Surrogate-model predictions for real and hypothetical materials:

[ML-r2SCAN+U+rVV10 shifted to the HSE06 gap] Cs3CrCl6 (R-3c, rhombohedral): direct absorption at 589 nm = 0 per μm
[ML-r2SCAN shifted to the HSE06 gap] Cd3(BO3)(SbO4) (Pna2_1, orthorhombic): direct absorption at 589 nm = 0 per μm
[ML-r2SCAN shifted to the HSE06 gap] GdPm3O6 (C2): direct absorption at 589 nm = 0 per μm
[ML-r2SCAN+rVV10 shifted to the HSE06 gap] Cs2AuS (P4/mmm, tetragonal): direct absorption at 589 nm = 0 per μm
[ML-r2SCAN shifted to the HSE06 gap] Nd6Be3Se4BrN5 (Pnma, orthorhombic): direct absorption at 589 nm = 0 per μm
[ML-r2SCAN+rVV10 shifted to the HSE06 gap] K2ThSnTe4 (P2/m, monoclinic): direct absorption at 589 nm = 1 per μm
[ML-r2SCAN shifted to the HSE06 gap] LaNdV2O8 (C2/c, monoclinic): direct absorption at 589 nm = 0 per μm
[ML-r2SCAN+rVV10 shifted to the HSE06 gap] B10F10N2 (R3): direct absorption at 589 nm = 0 per μm
[ML-r2SCAN shifted to the HSE06 gap] RbBa3NiO6 (R-3c): direct absorption at 589 nm = 0 per μm
[ML-r2SCAN+rVV10 shifted to the HSE06 gap] K3In2P3 (P2_1/m, monoclinic): direct absorption at 589 nm = 3 per μm
[ML-r2SCAN+rVV10 shifted to the HSE06 gap] KGdIn2Se7 (Im-3m, cubic): direct absorption at 589 nm = 2 per μm
[ML-r2SCAN shifted to the HSE06 gap + SOC] Rb2ZnPbCl6 (P2_1/c, monoclinic): direct absorption at 589 nm = 0 per μm
[ML-r2SCAN+rVV10 shifted to the HSE06 gap] Tl2Cu2Hf3Te8 (I-4, tetragonal): direct absorption at 589 nm = 15 per μm
[ML-r2SCAN shifted to the HSE06 gap] AgCrHfSe4 (Imma, orthorhombic): direct absorption at 589 nm = 13 per μm
[ML-r2SCAN shifted to the HSE06 gap] RbEuO2 (P6_3/mmc, hexagonal): direct absorption at 589 nm = 0 per μm
[ML-r2SCAN+rVV10 shifted to the HSE06 gap] C26H26P2S4 (P3m1): direct absorption at 589 nm = 0 per μm